crystal; symmetry; case; method; remark; result
BaYSc4Ni2Ge2; Cmmm; -; ML-DFT-r2SCAN; -; plasma frequency 2.22 eV
AgLiSe(110) surface; F-43m, #216; -; ML-DFT-r2SCAN; -; surface energy 0.37 J/m2
sodalite-type Al6Ca4O13; -; interstitial H; ML-r²SCAN with HSE06 band edges; further charges may be stable; transition level above valence band (+1/0) 4.07 eV
BeSn/amorphous Al2O3; -; -; ML-DFT-r2SCAN; a learned potential made the glass; unrelaxed work of separation 1.40 J/m²
InNb4Zr3(100) surface; P4/mmm, #123; -; ML-r²SCAN+rVV10; -; work function 3.80 eV
InZn2AgS4; Pmn21, #31; carriers: holes; ML-HSE06 with spin-orbit coupling where it matters, averaged at 300 K, over all directions; -; mean hole mass in HSE06 1.00 mₑ
GaBiCa2O6; C2/m, #12; -; ML-r²SCAN+U; -; predicted band gap 1.63 eV
Co2AsO4F; P21/m, #11; -; ML-DFT-HSE06; -; electronic permittivity 3.22
Al2In3GaAs3P3; Cm; -; ML-r²SCAN+rVV10; -; mean lattice thermal conductivity with one isotope of each element at 300 K by the Boltzmann equation in r2SCAN 20.3 W/(m K)
GaZn7; I4/mmm, #139; -; ML-DFT-r2SCAN; -; plasma frequency 9.90 eV
amorphous SiSbSe (atomic ratio Si:Sb:Se = 2:11:87); -; -; ML-r²SCAN+D3; a learned potential made the glass; formation energy 0.02 eV/atom
Al5Mg3Ba4; P63/mmc, #194; -; ML-DFT-r2SCAN; -; shear modulus 23.3 GPa
GaBi7O12; C2/c, #15; interstitial H, in the growth that favours it most; ML-r²SCAN with HSE06 band edges; further charges may be stable; formation energy with Fermi level in mid gap 0.13 eV
La0.5Y0.5Al0.5In0.5O3–BaSn0.25Ti0.75O3 heterointerface, coherently strained to (001)-oriented BaSnO3; -; -; an ML model of a dielectric-dependent hybrid with spin–orbit coupling; this method failed a lab check; hole barrier from the first layer into the second -0.21 eV
ScAsO3; R-3; -; ML-r²SCAN+rVV10; -; mean lattice thermal conductivity with one isotope of each element at 300 K by the Boltzmann equation in r2SCAN 14.1 W/(m K)
BL Cr3S4; -; -; ML-r²SCAN+rVV10; this method failed a lab check; work of separation 0.366 J/m²
Fe15TiP64; C2, #5; substitutional Cr on the Fe site, in the growth that favours it most; ML-r²SCAN with HSE06 band edges; further charges may be stable; formation energy with Fermi level in mid gap 0.89 eV
SnW2BaN6; P63/mmc, #194; -; ML-DFT-r2SCAN; -; bulk modulus 95 GPa
Sr2PtGe; Cmcm; (100) surface; ML-DFT-r2SCAN; -; adsorption energy of OH by r2SCAN -2.12 eV
orthorhombic TiGe2(010)/hexagonal CaP(10-10) Schottky contact; -; -; ML-r²SCAN+rVV10 with HSE06 band edges; this method failed a lab check; electron barrier 0.33 eV
AgGaO2; R-3m; Cl on O's site; ML-r²SCAN with HSE06 band edges; further charges may be stable; transition level above valence band (+1/0) 2.01 eV
Pt7Al12Ca2; P-6, #174; neutral vacancy on the Al sublattice, Al-rich; ML-DFT-r2SCAN; -; formation energy 1.69 eV
Sb5W4Ga2B4C5(0001) surface; P63/mmc, #194; -; ML-DFT-r2SCAN; -; surface energy 0.06 J/m2
ZnS0.9375Se0.0625/Zn0.5Mg0.5S on Ge(110); -; -; ML-HSE06 with spin–orbit coupling; this method failed a lab check; electron barrier from the first layer into the second 0.32 eV
tetragonal Cr5B3(101) on cubic CdTe(110); -; -; ML-r²SCAN+rVV10; this method failed a lab check; work of separation 1.86 J/m²
Y2CuSb4; P-4m2; -; ML-DFT-r2SCAN; -; plasma frequency 4.99 eV
Ni2CaO4; Pbcm, #57; -; an ML model of an optimally tuned hybrid with spin-orbit coupling; -; predicted band gap 1.58 eV
GaCe2Se4(0001) surface; R-3m, #166; -; ML-optB88-vdW; -; work function 5.78 eV
amorphous Si–Bi–O (27.9 at.% Si, 6.5 at.% Bi and 65.6 at.% O); -; -; ML-r²SCAN+rVV10; a learned potential made the glass; Young's modulus 57 GPa
Sc4GeTe2; I41/amd; -; ML-DFT-r2SCAN; -; predicted band gap 0.00 eV
orthorhombic Pd3B(001) on orthorhombic Si2CN4(100); -; -; ML-r²SCAN+rVV10; this method failed a lab check; work of separation 1.50 J/m²
ZnTlP3O9(102) surface; Pbcm, #57; -; ML-r²SCAN+rVV10; -; ionization potential 7.04 eV